Neural-network predictions for materials that may not exist (not simulated directly).

amorphous Sb23Si5Te51Se21 by an ML model of a learned potential → density 5.43 g/cm^3
orthorhombic zinc tantalate (ZnTa2O6) [Imm2], O antisite on the Zn site by ML-DD-RSH-CAM (remark: further charges may be stable) → (+1/0) donor level above the valence band 2.16 eV
GeS2 [Ibam], P on S's site by an ML model of the study of a defect (r²SCAN+rVV10, against HSE06's band edges) (remark: further charges may be stable) → formation energy of the defect with the Fermi level at mid-gap, under growth conditions that favour it 1.44 eV
cubic LuLaCu4 [F-43m] by ML-r²SCAN → bulk modulus K 92 GPa
amorphous Sb76S24 by ML-r²SCAN+rVV10 (remark: a learned potential made the glass) → density 5.48 g/cm^3
amorphous Zn45Ni28Zr27 oxide by ML-r²SCAN+rVV10 (remark: a learned potential made the glass) → energy of formation ΔE_f -2.32 eV atom⁻¹
CuPd(110) on Nb2O5(100) (B-type pentoxide structure) by ML-r²SCAN+rVV10 with HSE06 band edges → n-type barrier height 0.46 eV
Ia-3 Lu2O3(110) on P-4m2 CdZnTe2(100) [zincblende (110)] by ML-r²SCAN+rVV10 (remark: this method failed a lab check) → work of separation per unit area 0.50 J m⁻²
Y2C contact to β-Ga2O3(100) by ML-r²SCAN → interfacial energy -5.91 J m⁻²
Fm-3m LiBr(100) on Fd-3m Si(110), fit 4 by ML-r²SCAN+rVV10 with HSE06 band edges → valence band offset ΔE_v (positive if lower in Si) -2.72 eV
ML GaTe/RuAl(110) by ML-r²SCAN+rVV10 → ideal work of separation (unrelaxed) 1.36 J m⁻²
Ti2ZrN2 [R-3m], neutral N vacancy, N-rich by ML-r²SCAN+rVV10 → energy of formation 4.23 eV
monoclinic Sr2CaHf6Ti3Ru12 [Pm] by ML-r²SCAN → estimated energy band gap 0.00 eV
(10-17)-oriented rhombohedral Zr3Fe8Si surface [R3m] by ML-r²SCAN → work function φ 3.82 eV
hexagonal lead carbonate (PbCO3) [P63mc], neutral O vacancy, O-rich by ML-r²SCAN+rVV10 → energy of formation 4.01 eV
BaO(110) (rock salt structure) with a Cr(110) overlayer by ML-r²SCAN+rVV10 with HSE06 band edges → n-type barrier height -0.07 eV
Sr3WN4 [Pmn21], Li on Sr's site by ML-r²SCAN with HSE06 band edges (remark: further charges may be stable) → (0/−1) acceptor level above the valence band 0.55 eV
amorphous B-C-Nb (40 at.% C and 12 at.% Nb, balance B, 1.852 g/cm3) by ML-r²SCAN+rVV10 (remark: a learned potential made the glass) → energy of formation ΔE_f 0.23 eV atom⁻¹
Ca2BeAsP [C2/m] by ML-r²SCAN+rVV10 → estimated energy band gap 0.89 eV
KBr(110) (rock salt structure) with an In(101) overlayer by ML-r²SCAN+rVV10 (remark: this method failed a lab check) → interface separation energy 0.29 J m⁻²
orthorhombic ordered ZnSe0.75S0.25 [Pmm2] by ML-r²SCAN → optical dielectric constant calculated with r2SCAN 6.17
orthorhombic Y3Sc2GaTe9 [Pnnm] by ML-r²SCAN+rVV10 → average lattice thermal conductivity κ_L at 300 K without isotope scattering (Boltzmann transport equation, r2SCAN) 1.15 W m⁻¹ K⁻¹
β-Al0.75Ga1.25O3/β-Al0.5In0.25Ga1.25O3 on β-In0.25Ga1.75O3(010) by an ML model of a dielectric-dependent hybrid with spin–orbit coupling (remark: this method failed a lab check) → conduction band offset ΔE_c (positive if lower in β-Al0.75Ga1.25O3) -0.48 eV
trigonal BeAg18S35 [P3m1] by ML-vdW-DF3-opt2 → heat of formation -0.03 eV atom⁻¹